Estimated by a model fitted to DFT

Q: What does surrogate r²SCAN+rVV10 give for SrMg(100) [Pm-3m]/NdHg(100) [Pm-3m]?
A: The work of interfacial separation is 1.75 J m-2.

Task: estimate the surrogate r²SCAN+rVV10 result for P4/mmm FeNi(001) on Pbam Y4C5(100).
Answer: work of interfacial separation 1.76 J m-2

Q: What does surrogate r²SCAN+rVV10 give for Bi(0001) [R-3m]/Ni$_3$N(0001) [P6$_3$22]?
A: The work of interfacial separation is 1.61 J m-2.

Q: What does surrogate r²SCAN+rVV10 give for ErSb(100) [Fm-3m]/DyH$_2$(111) [Fm-3m]?
A: The work of interfacial separation is 1.34 J m-2.

Task: estimate the surrogate r²SCAN+rVV10 result for Be(0001) [P6$_3$/mmc]/CrO$_2$(100) [P4$_2$/mnm].
Answer: work of interfacial separation 2.59 J m-2

Q: What does surrogate r²SCAN+rVV10 give for TiSi$_2$(001) [Cmcm]/YbIn(110) [Pm-3m]?
A: The work of interfacial separation is 1.98 J m-2.

Task: estimate the surrogate r²SCAN+rVV10 result for I4/mmm Pt2Si(100) on P63/mmc Ti2AlC(0001).
Answer: work of interfacial separation 4.6 J m-2

Q: What does surrogate r²SCAN+rVV10 give for the interface between Cd(0001) and Al-ended Ta$_2$AlC(0001) (211 MAX type) (remark: this method has passed no lab check, and failed one on pairs that react)?
A: The work of separation (WoS) is 1.75 J m-2.